Estimates, from a fitted model

Columns: ML-estimated shear modulus G [GPa]; ML-estimated thermal conductivity κ [W m⁻¹ K⁻¹]; ML-estimated atomic volume [Å³]
Hg1 Na2 O1 Se2: 14 0.72 22.8
Mg1 Rh2: 52 24 15.32
Y2SrAl2O7 (I4/mmm): 110 4.4 11.26
La0.03Nd0.97: 16 10 34.3
Sc3 Zn1: 37 14 21.5
TiZnCo2As2: 64 4.5 14.31
Mg4 O9 Sb2: 90 7.8 10.82
P2 Tb1 Ti1: 70 11 18.74
Ti0.942Gd0.058O1.971 (P4_2/nmc, no. 137): 74 4.2 10.94
MnNbCr: 90 15 13.70
Fe2 O8 Te3: 22 1.9 14.77
As2 Mg1 Sr2 (Cmc2_1, no. 36): 27 1.4 28.5
ZrC0.658Ge0.282: 120 26 15.01
Ag1 Au1 Cr1 In2 S5: 22 0.78 21.1
Ti3Si0.67Ge0.33C2: 140 34 12.06
Ge8 Mg5 O27 Sr6: 43 2.5 13.99